| Crystal | Functional | Remark | Valence band offset Ev(first layer) − Ev(second layer) [eV] |
|---|---|---|---|
| Zn0.25Mg0.75S0.4375Te0.5625/Zn0.4375Cd0.5625Se0.1875Te0.8125 heterostructure on a (001) Zn0.125Cd0.875Se substrate | ML-HSE06 + SOC | this method failed a lab check | -0.78 |
| In0.0625Al0.875Ga0.0625N/InxAl1−xN (x = 0.125) heterostructure on a (10−10) In0.0625Al0.9375N substrate | ML-HSE06 + SOC | this method failed a lab check | -0.16 |
| GaSb/In0.125Al0.75Ga0.125Sb heterostructure on a (001) In0.875Al0.125As substrate | ML-HSE06 + SOC | this method failed a lab check | 0.29 |
| Al0.9375Ga0.0625As0.3125P0.6875/CdS on In0.1875Ga0.8125P(001) | ML-HSE06 + SOC | this method failed a lab check | 0.62 |
| InxGa1−xAs (x = 0.5)/AlxGa1−xAs (x = 0.9375) heterostructure on a (001) InP substrate | ML-HSE06 + SOC | this method failed a lab check | 0.36 |
| Ge/Al0.875Ga0.125As0.625P0.375 heterostructure on a (001) GaAs substrate | ML-HSE06 + SOC | this method failed a lab check | 1.27 |
| MgS1−xSex (x = 0.875)/HgxCd1−xS (x = 0.125) heterostructure on a (001) InP substrate | ML-HSE06 + SOC | this method failed a lab check | -0.33 |
| InAs/GaAs1−xSbx (x = 0.3125) heterostructure on a (110) AlAs0.6875Sb0.3125 substrate | ML-HSE06 + SOC | this method failed a lab check | -0.06 |
| MgS1−xTex (x = 0.5)/GaSb heterostructure on a (001) Al0.125Ga0.875Sb substrate | ML-HSE06 + SOC | this method failed a lab check | -1.70 |
| In0.0625Al0.4375Ga0.5Sb/InxAl1−xAs (x = 0.9375) heterostructure on a (110) GaSb substrate | ML-HSE06 + SOC | this method failed a lab check | 0.50 |
| AlxGa1−xN (x = 0.75)/InxAl1−xN (x = 0.1875) heterostructure on a (10−10) Al0.5625Ga0.4375N substrate | ML-HSE06 + SOC | this method failed a lab check | -0.28 |
| AlxGa1−xP (x = 0.375)/InxGa1−xP (x = 0.625) heterostructure on a (110) Al0.8125Ga0.1875P substrate | ML-HSE06 + SOC | this method failed a lab check | -0.54 |
| GaAs1−xSbx (x = 0.125)/Ge heterostructure on a (001) Al0.375Ga0.625Sb substrate | ML-HSE06 + SOC | this method failed a lab check | -0.34 |
| Si1−xGex (x = 0.84375)/Si heterostructure on a (001) Si0.5Ge0.5 substrate | ML-HSE06 + SOC | this method failed a lab check | 0.63 |
| GaAs1−xSbx (x = 0.5)/In0.125Al0.75Ga0.125As0.875P0.125 heterostructure on a (110) InP substrate | ML-HSE06 + SOC | this method failed a lab check | 0.73 |
| GaAs0.0625Sb0.9375/InP on GaSb(001) | ML-HSE06 + SOC | this method failed a lab check | 0.78 |
| In0.75Al0.25As/In0.5Ga0.5P0.5Sb0.5 on InP0.6875Sb0.3125(001) | ML-HSE06 + SOC | this method failed a lab check | -0.33 |
| InP/In0.75Al0.25As0.5P0.5 heterostructure on a (001) In0.75Al0.25As substrate | ML-HSE06 + SOC | this method failed a lab check | -0.10 |
| In0.4375Ga0.5625As0.6875P0.3125/Si1−xGex (x = 0.15625) heterostructure on a (110) GaAs substrate | ML-HSE06 + SOC | this method failed a lab check | 0.02 |
| Ge/GaP1−xSbx (x = 0.5) heterostructure on a (001) GaAs substrate | ML-HSE06 + SOC | this method failed a lab check | 0.19 |
| In0.3125Ga0.6875As/Al0.5625Ga0.4375As0.375Sb0.625 on InP(110) | ML-HSE06 + SOC | this method failed a lab check | -0.25 |
| Ge/Si0.71875Ge0.1875Sn0.09375 on Si0.75Ge0.25(001) | ML-HSE06 + SOC | this method failed a lab check | 0.50 |
| AlAs0.5Sb0.5/In0.5625Ga0.4375As0.25Sb0.75 on AlAs0.125Sb0.875(001) | ML-HSE06 + SOC | this method failed a lab check | -0.62 |
| In0.4375Al0.3125Ga0.25P/InxAl1−xAs (x = 0.125) heterostructure on a (001) GaAs substrate | ML-HSE06 + SOC | this method failed a lab check | -0.24 |